# Machine-learning estimates for materials that may not exist (not simulated directly)

We ran ML-DFT (r2SCAN) on TiZr2N2 (P4/mmm) and found that its formation enthalpy is -1.58 eV per atom.
When La2Mn5Fe7Si6Ge2Pt2 (P2/m) is calculated with ML-hybrid DFT (HSE06), the predicted Eg is 0.00 eV.
When the (210) surface of TaBe12 (I4/mmm) is calculated with ML-DFT (r2SCAN), the surface energy per unit area is 2.64 J/m².
We ran ML-DFT (r2SCAN) on Co–Zr–P amorphous alloy (63 at.% Co, 15 at.% Zr and 22 at.% P) (remark: a learned potential made the glass; the modulus is about 15% above a fully relaxed glass's) and found that its Young's modulus (Y) is 163 GPa.
When BiAgCs2 (Cmcm) is calculated with ML-HSEsol, the predicted Eg is 1.38 eV.
When a-La-Si-O-N (cation ratio La:Si = 59:41, N/(N+O) = 0.36) is calculated with ML-DFT (r2SCAN) (remark: a learned potential made the glass), the per-atom formation energy is -2.67 eV per atom.
We ran ML-r2SCAN+rVV10 on the (221) surface of Lu3AlSe6 (Cmc21) and found that its surface energy per unit area is 0.66 J/m².
When the Au2RaSiS4(100) surface (I222) is calculated with ML-DFT (r2SCAN), the IP is 5.73 eV.
We ran ML-DFT (PBEsol) on Cu2Al7Si5Se6 (P3m1) and found that its predicted Eg is 0.00 eV.
When hexagonal Nb2AlC(0001) on an orthorhombic Si2CN4(100) substrate is calculated with ML-r2SCAN+rVV10 (remark: this method failed a lab check), the work per unit area to separate the interface into two free surfaces is 2.78 J/m².
When a dilute solid solution of tellurium in zirconium (P6_3/mmc) is calculated with ML-DFT (r2SCAN), the solution energy relative to the elemental solute is -1.09 eV.
When Al2CaSrN2 (P4mm) is calculated with ML-DFT (r2SCAN) (remark: without LO-TO splitting), the ω_max(Γ) is 703 cm⁻¹.
We ran ML-r2SCAN+rVV10 on the Bi–Al antisite pair in AlBi2K3Te6 (C2/m) (charge: 0) and found that its formation energy of a close antisite pair is 0.29 eV.
When In2KCsSe4 (I422) (temperature: 300) is calculated with ML-r2SCAN+rVV10, the mean κ_lat at 300 K with no phonon–isotope scattering (r2SCAN phonon BTE) is 1.22 W/mK.
When the A-type scandium sesquioxide(01-11) surface is calculated with ML-r2SCAN+rVV10, the surface energy per unit area is 1.20 J/m².
When Ca2IrSi3 (P6/mmm) is calculated with ML-DFT (r2SCAN), the electrical resistivity at 300 K is 33.9 μΩ-cm.